Machine-learning estimates, not calculations

ML-estimated r2SCAN+rVV10 run on TiB2(10-11) deposited on YAg(110) finished: interfacial work of separation = 2.66 J m-2
ML-estimated r2SCAN+rVV10 run on IrAs3(110) deposited on NaBr(100) finished: interfacial work of separation = 0.44 J m-2
ML-estimated r2SCAN+rVV10 run on Fm-3m ThSe(100) on I4/mmm Pt2Si(112) finished: interfacial work of separation = 2.52 J m-2
ML-estimated r2SCAN+rVV10 run on NiSb2(010) deposited on ZrIr3(100) finished: interfacial work of separation = 3.13 J m-2
ML-estimated r2SCAN+rVV10 run on Nb2C(100) deposited on rhombohedral Ga2O3(10-11) (remark: this method failed a lab check: work of separation) finished: interfacial work of separation = 3.12 J m-2
ML-estimated r2SCAN+rVV10 run on CoAl(110) deposited on Ta2B(001) finished: interfacial work of separation = 4.47 J m-2
ML-estimated r2SCAN+rVV10 run on Fd-3m Ge(110) on Pbca PdS2(001) finished: interfacial work of separation = 0.49 J m-2
ML-estimated r2SCAN+rVV10 run on YH2(111) deposited on ScRh3(111) finished: interfacial work of separation = 2.52 J m-2
ML-estimated r2SCAN+rVV10 run on P-6m2 GaSe(0001) on P-3m1 MgCl2(0001) finished: interfacial work of separation = 0.23 J m-2
ML-estimated r2SCAN+rVV10 run on Ti3AlC2(0001) deposited on SnNb2O6(100) (remark: this method failed a lab check: work of separation) finished: interfacial work of separation = 1.77 J m-2
ML-estimated r2SCAN+rVV10 run on TiIr3(100) deposited on CdP2(100) (remark: this method failed a lab check: work of separation) finished: interfacial work of separation = 2.86 J m-2
ML-estimated r2SCAN+rVV10 run on Fm-3m LaTe(100) on Im-3m Li(110) finished: interfacial work of separation = 0.73 J m-2
ML-estimated r2SCAN+rVV10 run on Fm-3m Pd(111) on P-3m1 HfSe2(0001) (remark: this method failed a lab check: work of separation) finished: interfacial work of separation = 1.17 J m-2
ML-estimated r2SCAN+rVV10 run on TmAu(111) deposited on tetragonal MoO2(101) finished: interfacial work of separation = 3.07 J m-2
ML-estimated r2SCAN+rVV10 run on δ-NbN(100) deposited on Ir(100) finished: interfacial work of separation = 4.41 J m-2
ML-estimated r2SCAN+rVV10 run on P4/nmm BaHfN2(001) on P42/mnm GeO2(100) finished: interfacial work of separation = 0.87 J m-2
ML-estimated r2SCAN+rVV10 run on Ta(110) deposited on Tc(10-10) finished: interfacial work of separation = 5.56 J m-2
ML-estimated r2SCAN+rVV10 run on I4/mcm Ta2B(211) on F-43m ErNiSb(110) (remark: this method failed a lab check: work of separation) finished: interfacial work of separation = 2.98 J m-2
ML-estimated r2SCAN+rVV10 run on TiO(001) deposited on LaSb(100) finished: interfacial work of separation = 1.48 J m-2
ML-estimated r2SCAN+rVV10 run on P63/mmc Sm(0001) on P63/mmc CuS(0001) finished: interfacial work of separation = 4.73 J m-2
ML-estimated r2SCAN+rVV10 run on ZrW2(110) deposited on NbIr3(110) finished: interfacial work of separation = 6.8 J m-2
ML-estimated r2SCAN+rVV10 run on ScTe(10-10) deposited on K2PdCl4(100) (remark: this method failed a lab check: work of separation) finished: interfacial work of separation = 0.2 J m-2
ML-estimated r2SCAN+rVV10 run on P4/nmm LaOBr(001) on P4/nmm BaHBr(001) finished: interfacial work of separation = 0.21 J m-2
ML-estimated r2SCAN+rVV10 run on In(110) deposited on Co2FeAl(100) finished: interfacial work of separation = 2.83 J m-2